Estimates from a network trained on simulations

When a neutral vacancy on the selenium sublattice in trigonal NbSe2 in P-3m1 (Se-rich conditions) is calculated with ML-r2SCAN+rVV10, the formation enthalpy is 2.49 eV.
When amorphous As62Se24Ga14 is calculated with an ML model of a learned potential, the density (d) is 4.65 g/cc.
We ran ML-r2SCAN+rVV10 on orthorhombic CoNiB in Fmmm and found that its ΔH_f is -0.23 eV/atom.
We ran ML-r2SCAN+rVV10 on a NdTe(100)/PdAs2(100) stack (remark: this method failed a lab check) and found that its work of separation (WoS) is 1.49 J m-2.
We ran ML-DFT-HSE06 on orthorhombic P2Te2O9 in Fdd2 and found that its high-frequency relative permittivity is 3.41.
When the ScRh/N-terminated diamond(111) contact is calculated with ML-r2SCAN with HSE06 band edges (remark: this method failed a lab check), the Φ_Bn is 1.37 eV.
When Th(111) on a KYS2(10-14) substrate is calculated with ML-r2SCAN+rVV10 with HSE06 band edges (remark: this method failed a lab check), the Φ_Bn is 0.34 eV.
When double-layer SnSeS is calculated with ML-r2SCAN+rVV10 (remark: this method failed a lab check), the reversible work of separation per unit interface area is 0.250 J m-2.
When tetragonal FrTbO2 in P4/mmm is calculated with ML-DFT-r2SCAN, the static ε_r is 20.7.
When an antimony-for-tin substitution in orthorhombic Ag2SnTeS2 in Imm2 is calculated with ML-r2SCAN+rVV10 with HSE06 band edges (remark: further charges may be stable), the acceptor ionization energy (0/−) is 0.74 eV.
When monoclinic Pd2Bi3Ge2 in Cm is calculated with ML-DFT-r2SCAN, the plasma frequency ω_p is 4.37 eV.
We ran ML-DFT-r2SCAN on amorphous Si0.55Al0.45O0.98N0.53 (remark: a learned potential made the glass) and found that its formation energy per atom (ΔE_f) is -2.27 eV/atom.